Rough figures, taken from calculations and perturbed at random

{"formula": "α-quartz GeO2", "case": "interstitial tin (Sn_i) diffusion, +4 charge state", "xc": "approximate hybrid DFT (HSE06)", "remark": "r2SCAN's barrier changed by -0.35 eV from the smaller supercell to the larger, so it may not be converged in the cell's size", "migration barrier along [0 0 1] [eV]": 1.32}
{"formula": "wurtzite AlN", "sg": "P63mc", "case": "O on N's site", "xc": "approximate hybrid DFT (HSE06)", "transition level (+/-) above Ev [eV]": 4.83}
{"formula": "polar orthorhombic HfO2", "sg": "Pca2_1", "case": "pair made of yttrium incorporated on the hafnium sublattice and scandium incorporated on the hafnium sublattice", "xc": "approximate hybrid DFT (HSE06)", "remark": "the host may rearrange around Sc_Hf–Y_Hf(0)", "transition level (0/2-) above Ev [eV]": 1.16}
{"formula": "cubic Y2O3", "sg": "Ia-3", "case": "Ge on Y's site next to Si on Y's site", "xc": "approximate hybrid DFT (HSE06)", "triple donor level (3+/2+) above Ev [eV]": 0.77}
{"formula": "cubic Sc2O3", "sg": "Ia-3", "case": "pair made of the hydrogen interstitial and silicon incorporated on the scandium sublattice", "xc": "approximate hybrid DFT (HSE06)", "E_bind (positive = bound) for Si_Sc^- + H_i^- -> (Si_Sc–H_i)^2- [eV]": -0.69}
{"formula": "MgO", "sg": "Fm-3m", "case": "B on Mg's site next to a vacancy of Mg", "xc": "approximate hybrid DFT (HSE06)", "E_bind (positive = bound) for B_Mg^+ + V_Mg^2- -> (B_Mg–V_Mg)^- [eV]": 1.82}
{"formula": "zinc-blende ZnTe", "case": "pair made of the hydrogen interstitial and phosphorus incorporated on the tellurium sublattice", "xc": "approximate hybrid DFT (HSE06)", "E_bind (positive = bound) for P_Te^- + H_i^+ -> (P_Te–H_i)^0 [eV]": 1.23}
{"formula": "zinc-blende ZnS", "sg": "F-43m", "case": "Ag on Zn's site next to a vacancy of Zn", "xc": "approximate hybrid DFT (HSE06)", "remark": "the host may rearrange around Ag_Zn–v_Zn(0); Ag_Zn–v_Zn can rearrange into a lower defect", "acceptor level (0/-) above Ev [eV]": 1.45}
{"formula": "diamond cubic Si", "sg": "Fd-3m", "case": "Pt on Si's site next to interstitial H", "xc": "approximate hybrid DFT (HSE06)", "E_bind (positive = bound) for Pt_Si^- + H_i^+ -> (Pt_Si–H_i)^0 [eV]": 1.77}
{"formula": "β-Si3N4", "case": "pair made of the oxygen interstitial and a silicon vacancy", "xc": "approximate hybrid DFT (HSE06)", "remark": "v_Si–O_i(0) can rearrange into a lower defect; v_Si–O_i(-1) can rearrange into a lower defect; v_Si–O_i can rearrange into a lower defect", "acceptor level (0/-) above Ev [eV]": 1.08}
{"formula": "LaAlO3", "sg": "R-3c", "case": "F migration by the interstitial mechanism, rhombohedral, charge +1", "xc": "approximate DFT (r2SCAN)", "remark": "r2SCAN's barrier changed by +0.34 eV from the smaller supercell to the larger, so it may not be converged in the cell's size; At the highest saddle the closed shell isn't the lowest electronic state", "migration energy for two-dimensional diffusion in the (0 0 1) plane [eV]": 2.52}
{"formula": "4H-SiC", "sg": "P63mc", "case": "Ge on Si's site next to Si on C's site", "xc": "approximate hybrid DFT (HSE06)", "remark": "Ge_Si–Si_C(0) can rearrange into a lower defect", "E_bind (positive = bound) for neutral defects [eV]": 0.47}